# ML estimates for possibly hypothetical materials

ML-r2SCAN+rVV10 run on film of TiAl(101) on Zr-terminated ZrB₂(0001) (aluminium diboride type) (remark: this method failed a lab check) finished: work of separation W_sep = 3.9 J m-2
ML-r2SCAN+rVV10 run on non-crystalline Ta₀.₃₆Hf₀.₂₅Si₀.₂₂La₀.₁₇O₂.₀₉₅ (remark: a learned potential made the glass) finished: Young modulus = 90 GPa
ML-r2SCAN+rVV10 run on spinel MgIn₂S₄(100) on a GaSnS₂(110) (I4̄2d) substrate (remark: this method failed a lab check) finished: work of separation W_sep = 0.6 J m-2
ML-DFT (r2SCAN) run on Zr₃NbP₈ [Pm, no. 6], Zr_Nb + Nb_Zr antisite pair, charge: 0 finished: defect formation energy E_form of a closely spaced antisite pair = 0.1 eV